These calculated values have been blurred a little, so none is exact

Compound  Space group  Case  Method  Remark  Result
low quartz (SiO2)  -  As_Si-S_O complex  approximate HSE06  -  binding energy evaluated at the conduction band's bottom 1.24 eV
wurtzite GaN  -  missing N atom beside Ca substituting for Ga  approximate HSE06  -  fixed-charge binding energy (q = 0) 1.21 eV
β-Si3N4  P63/m  Mg-on-Si substitution next to an empty N lattice site  approximate HSE06  -  charge-neutral pair binding energy 4.91 eV
wurtzite AlN  -  Hf on Al's site next to Si on Al's site  approximate HSE06  -  binding energy associated with Hf_Al(+1) + Si_Al(+1) → Hf_Al–Si_Al(+2) -0.77 eV
wurtzite ZnO  -  S on O's site next to interstitial Li  approximate HSE06  -  E_B (neutral) 0.39 eV
ferroelectric orthorhombic HfO2  -  Sc on Hf's site next to Ta on Hf's site  approximate HSE06  -  complex binding energy for total charge -1 -0.11 eV
4H-SiC  -  one Be atom in place of a host Si atom with the Mg-on-Si substitution as its nearest neighbour  approximate HSE06  Be_Si–Mg_Si(-4) may not be converged  complex binding energy with E_F at the conduction band's bottom -1.56 eV
c-In2O3  -  V_O-H_i pair  approximate HSE06  -  binding energy of the complex formed via v_O(+2) + H_i(+1) → v_O–H_i(+3) -0.79 eV